| Crystal | Symmetry | System | Theory | Remark | Result |
|---|---|---|---|---|---|
| Hf5TiN5 | C2/m | (101) surface | ML-RPBE | - | adsorption energy of CO by RPBE -2.7 eV |
| K₅Mo₂Se₄Cl₉ | Immm, no. 71 | - | ML-r2SCAN+rVV10 | without LO-TO splitting | highest zone-center phonon frequency 382 cm⁻¹ |
| 4H-SiC (0001̄) with a Be₂Fe overlayer | - | - | ML-r2SCAN with HSE06 band edges | this method failed a lab check | electron barrier 1.4 eV |
| C in Ir at 750 K | - | - | ML-r²SCAN | - | free energy of segregation to grain boundaries -1.2 eV |
| MgNiGeO₄ | Imma, no. 74 | - | ML-r2SCANh | - | static dielectric constant 8 |
| Bi4Ga2Se9 | P-3c1 | (01-14) surface | ML-r2SCAN+rVV10 | - | surface energy 0.3 J/m² |
| ordered AgIn₀.₅Al₀.₅Te₂ | I4̄, no. 82 | fluorine substitutional on tellurium | ML-HSE | further charges may be stable | transition level above valence band (0/-1) 0.7 eV |
| NbC (100)/ML BiOBr contact | - | - | ML-r2SCAN+rVV10 with HSE06 band edges | this method failed a lab check | electron barrier -0.6 eV |
| strontium bismuth nitride Sr₃BiN₃ | P6₃/m, no. 176 | neutral vacancy on the bismuth sublattice, Bi-rich | ML-r²SCAN | - | formation energy 2.3 eV |
| interface between a-ZrO₂ and Ge₇Sn | - | - | ML-r2SCAN with hybrid band edges | a learned potential made the glass; this method failed a lab check | electron barrier 2.5 eV |
| manganese vanadium fluoride MnV₂F₄ | C2/m, no. 12 | - | ML-r2SCAN+U+rVV10 and HSE06 | - | static dielectric constant 6.2 |
| SrB₂S₆ | Cmc2₁, no. 36 | - | ML-r2SCAN+rVV10 | - | shear modulus 16 GPa |
| Ba₃GeS₄ | Pm3̄m, no. 221 | - | ML-r²SCAN | - | predicted band gap 1.4 eV |
| CaSc2SiAg2Te4Se3 | R3m | Ag migration by the interstitial mechanism, charge: 1, path: the easiest | ML-r2SCAN+rVV10 on a learned potential's paths | - | migration barrier 0.2 eV |
| Na2SiS3 | Cmc21 | (110) surface | ML-r²SCAN | - | ionization potential 5.3 eV |
| Pt₃Sn (111)–WC-terminated W₂C (110) interface | - | - | ML-r2SCAN+rVV10 | this method failed a lab check | work of separation 3.8 J/m² |
| Gd₃Y₆Ga₁₈Fe₂₆Ni₂₇ | R3̄m, no. 166 | - | ML-r²SCAN | - | predicted band gap 0.0 eV |
| glassy Zr₁₁.₆Ti₉.₈Si₈.₄Sr₅.₃O₆₄.₉ | - | - | ML-r²SCAN | a learned potential made the glass | static dielectric constant 16 |
| (210) intermetallic Zn₆SnCu surface | Fm3̄m, no. 225 | - | ML-r²SCAN | - | adsorption energy of F by r2SCAN -0.8 eV |
| cubic CoAl (110) on a trigonal Ta₂C (011̄1) substrate | - | - | ML-r2SCAN+rVV10 | this method failed a lab check | work of separation 3.8 J/m² |
| thallium praseodymium telluride TlPrTe₂ | R3̄m, no. 166 | - | ML-r²SCAN | - | formation energy -1.3 eV per atom |
| Pb₂Mg(BS₃)₂ | C2/m, no. 12 | - | ML-r²SCAN | - | mean electron effective mass 0.6 electron masses |
| potassium titanium bromide KTiBr₃ | P1, no. 1 | - | ML-r2SCAN+U | - | mean electron effective mass 14 electron masses |
| Ge₃Hf | P4/nmm, no. 129 | - | ML-r²SCAN | - | formation energy -0.2 eV per atom |